# Properties predicted by machine learning for known or invented materials (not first-principles results)

Pu<sub>7</sub>O<sub>12</sub> (space group C2/m, monoclinic) | ML-r2SCAN+U | elastic constant C<sub>44</sub>: 55 GPa
SnMgCuSe<sub>4</sub> (space group Imma, orthorhombic) | ML-r2SCAN+rVV10 | elastic constant C<sub>44</sub>: 29 GPa
HgMgTe<sub>2</sub> (space group R3m, rhombohedral) | ML-DFT-r2SCAN | elastic constant C<sub>44</sub>: 12 GPa
Ba3La3GeB3O14 (space group I4/mcm) | ML-DFT-r2SCAN | elastic constant C<sub>44</sub>: 51 GPa